Estimated by a model fitted to DFT

We ran ML-predicted DFT-HSE06 on diffusion of the Ti_C-V_C complex in 3C-SiC (F-43m) (net charge -4) and found that its migration barrier is 4.53 eV.